ML estimates for real and hypothetical materials (not simulated directly)

Crystal  Space group  Case  Theory  Remark  Result
a-HfO2-Al2O3-Ta2O5-ZrO2 (12.3 mol% Al2O3, 11.1 mol% Ta2O5 and 7.4 mol% ZrO2, balance HfO2)  -  -  ML-r2SCAN+rVV10  a learned potential made the glass  Young's modulus 141 GPa
Ge(100) deposited on MgAl2O4(110)  -  -  ML-r2SCAN+rVV10 with HSE06 band edges  -  ΔEv (Ge relative to MgAl2O4) 4.20 eV
Li4UMn4Ag2P4O21  No. 160  -  ML-r2SCAN+U  -  bulk elastic modulus 99 GPa
Na4Pt3Ge  No. 25  -  ML-r²SCAN  -  heat of formation -0.31 eV/atom
orthorhombic bismuth metasilicate(310) slab  No. 36  from the bulk band edges  ML-r²SCAN  -  ionization energy 6.75 eV
a-Si51S23Ge17As9  -  -  ML-r2SCAN+D3  a learned potential made the glass  formation energy per atom -0.24 eV/atom
Ag(111)/XeF2(101)  -  -  ML-r2SCAN+rVV10  this method failed a lab check  W_sep 1.11 J/m^2
RbAg2IrCl6  No. 148  -  ML-HSE06  -  estimated energy band gap 3.64 eV
CaGa2O4  Pna21  Ni on Ga's site  ML-r2SCAN with HSE06 band edges  further charges may be stable  (0/+) level relative to the valence band maximum 1.32 eV
Mg4AsNI2  No. 82  -  ML-r²SCAN  -  mh* 2.18 mₑ
Ac3GeS2  No. 187  -  ML-r²SCAN  -  estimated energy band gap 0.00 eV
Al0.3125Ga0.6875P/Hg0.0625Mg0.9375S on Hg0.3125Mg0.6875S(001)  -  -  ML-HSE06+SOC  this method failed a lab check  ΔEv (Al0.3125Ga0.6875P relative to Hg0.0625Mg0.9375S) 1.76 eV